Formula; Symmetry; Method; c-axis refractive index at 589 nm
Sc2CuPS2; Cm; ML-r2SCAN+rVV10 shifted to the HSE06 gap; 3.7
ZrHSeF; R3m; ML-r2SCAN+rVV10 shifted to the HSE06 gap; 2.7
ordered W0.75Mo0.25Se0.5S1.5; P3m1; ML-r2SCAN+rVV10 shifted to the HSE06 gap; 3.1
Ba2CuIrO6; I4/m; ML-r2SCAN+U shifted to the HSE06 gap; 3.2